Estimated by a model fitted to DFT

[estimated r2SCAN+rVV10] R-3c AlF3(01-12) on P-4m2 CdZnTe2(100) [zincblende (110)]: interface separation energy = 0.22 J m-2